Calculated results with some random noise added

Q: What does approximate HSE06 give for the (Ba_Hf + Ba_Hf) complex in monoclinic hafnium oxide (remark: a lower state of Ba_Hf–Ba_Hf(+1) may be missing; the host may rearrange around Ba_Hf(+1); a lower state of Ba_Hf(+1) may be missing; the host may rearrange around Ba_Hf(0))?
A: The binding energy (positive if they attract) (Ba_Hf(0) + Ba_Hf(+1) → Ba_Hf–Ba_Hf(+1)) is 1.59 eV.